Within ML-r²SCAN, a neutral cobalt-site vacancy (V_Co) in SrCo2O4 (I4_1/a, No. 88) (Co-rich limit) is found to have a change in total magnetization of 2.32 Bohr magnetons.

Within ML-r²SCAN, a neutral lanthanum-site vacancy (V_La) in La3AlNiS7 (P6_3, No. 173) (La-rich limit) is found to have a change in total magnetization of 0.97 Bohr magnetons.

A neutral Lu vacancy in LuOF (P21/c) (Lu-rich) was studied in ML-r²SCAN, where its change in total magnetization equals 1.27 Bohr magnetons.

A neutral vanadium-site vacancy (v_V) in Al2V2O7 (Fd-3m, No. 227) (V-rich limit) was studied in ML-r²SCAN+U, where its change in total magnetization equals -4.66 Bohr magnetons.

Within ML-r²SCAN, a neutral manganese-site vacancy (v_Mn) in VMn8Si2B9 (Cmcm, No. 63) (Mn-rich limit) is found to have a change in total magnetization of -0.48 Bohr magnetons.

Within ML-r²SCAN, a neutral nickel-site vacancy (V_Ni) in SrNi2Si (P6_3/mmc, No. 194) (Ni-rich limit) is found to have a change in total magnetization of 0.00 Bohr magnetons.

A neutral sulfur-site vacancy (V_S) in Cu2HgGaTe3S (Cm, No. 8) (S-rich limit) was studied in ML-r²SCAN+rVV10, where its change in total magnetization equals 0.00 Bohr magnetons.

A neutral cadmium-site vacancy (V_Cd) in SrCd4O8 (R-3m, No. 166) (Cd-rich limit) was studied in ML-r²SCAN+U, where its change in total magnetization equals 0.28 Bohr magnetons.